Estimated by a model fitted to DFT

| formula | theory | remark | work of separation W_sep [J/m²] |
|---|---|---|---|
| IrSi(010) (Pnma) on a CsF(110) (Fm-3m) substrate | ML-predicted r2SCAN+rVV10 | this method failed a lab check: work of separation | 1 |
| PrNbO4(22-1) (C2/c) on a Bi2Sn2O7(110) (Fd-3m) substrate | ML-predicted r2SCAN+rVV10 | - | 1.06 |
| HgPo(110) (Fm-3m) on a SiO2(01-11) (P3221) substrate | ML-predicted r2SCAN+rVV10 | this method failed a lab check: work of separation | 0.63 |
| Pa-3 FeS2(100) on Pnma Sb2S3(100) | ML-predicted r2SCAN+rVV10 | - | 0.47 |
| ScRh3(110) (Pm-3m) on a MoO2(10-1) (P21/c) substrate | ML-predicted r2SCAN+rVV10 | - | 2.36 |
| V6Si5(010) (Ibam) on a Ti5Te4(110) (I4/m) substrate | ML-predicted r2SCAN+rVV10 | - | 1.58 |
| BaTiO3(11-20) (R3m) on a BaMoO4(001) (I41/a) substrate | ML-predicted r2SCAN+rVV10 | - | 0.84 |
| Fm-3m Cu(111) on P4/mmm MnPd(001) | ML-predicted r2SCAN+rVV10 | - | 3.11 |